# Machine-learning estimates (not simulated directly)

[ML-r2SCAN] CuGa2AsSe2 (space group Cmc2_1), (310) slab: E_surf = 0.48 J/m2
[ML-r2SCAN] Ta8Rh (space group I4/mmm), (310) slab: E_surf = 2.86 J/m2
[ML-r2SCAN] CaYMg14 (space group P4/mmm), (102) slab: E_surf = 0.78 J/m2
[ML-r2SCAN+rVV10] Y14Ge4O29F5 (space group P1), neutral vacancy on the germanium sublattice, Ge-rich: formation enthalpy = 7.65 eV
[an ML model of the study of a defect (r2SCAN, against HSE06's band edges)] ordered Mg0.5Hg0.5Te (space group Pna2_1), hydrogen interstitial (remark: further charges may be stable): formation energy of the defect with the Fermi level at mid-gap, under growth conditions that favour it = 1.62 eV
[ML-r2SCAN] HfB2 (space group P6/mmm): average linear thermal expansion coefficient at 300 K = 5.0 10⁻⁶/K
[ML-r2SCAN+rVV10] RbGeH2 (space group C2): conduction-band effective mass = 0.51 m₀
[ML-PBEsol] Ca3LaGaSb4 (space group P-1): shear modulus = 23.0 GPa
[ML-DD-r2SCANH with spin-orbit coupling] C3H10NO5P (space group P21/c): estimated electronic band gap = 10.15 eV
[ML-HSE06] Cu2MgSiO4 (space group Pmn2_1), (110) slab, from the bulk band edges: E_vac − E_VBM = 5.36 eV
[ML-r2SCAN] amorphous Zr53Al9Ta8B30 (at.%) (remark: a learned potential made the glass): formation energy E_f = -0.26 eV atom⁻¹
[ML-HSE06] Ag10Si4O13 (space group P-1), fluorine substituting for oxygen (remark: further charges may be stable): (0/-) level relative to the valence band maximum = 1.69 eV
[ML-r2SCAN] Th2Ti2Ge3Sb2 (space group Amm2): Drude plasma frequency = 2.58 eV
[ML-r2SCAN+rVV10] SnSrTe2 (space group R3m), neutral vacancy on the tin sublattice, Sn-rich: formation enthalpy = 0.87 eV
[ML-r2SCAN with HSE06's shift] amorphous Ge23Se59S18 (at.%) (remark: a learned potential made the glass; this method failed a lab check): estimated Tauc optical gap = 1.88 eV
[ML-r2SCAN+rVV10] amorphous Hf65Zr28Al7 oxynitride with 50% N (remark: a learned potential made the glass): Young modulus = 160 GPa
[ML-r2SCAN] BaCr2As2 (space group I4/mmm): bulk modulus = 56 GPa
[ML-HSE06] Rb4YTh2ScN2O6 (space group Pm): estimated electronic band gap = 2.77 eV
[ML-r2SCAN] K3Pt7 (space group Cmmm): estimated electronic band gap = 0.00 eV
[ML-r2SCAN+rVV10 with HSE06 band edges] CdCN2(11-20)/InGaO3(0001) stack: valence band step from the substrate to the film = 1.76 eV
[ML-HSE06] AgTiNbO5 (space group I4/mmm), (001) slab, from the bulk band edges: E_vac − E_VBM = 6.78 eV
[ML-r2SCAN+rVV10 with HSE06 band edges] Re(0001) on SnO2(101) (rutile structure): electron barrier height = -0.03 eV
[ML-HSEsol] Al2SbP (space group P-4m2): ε_s = 10.3
[ML-r2SCAN+rVV10 with HSE06 band edges] CuZn(110) on LiF(001) (rock salt structure): electron barrier height = 6.29 eV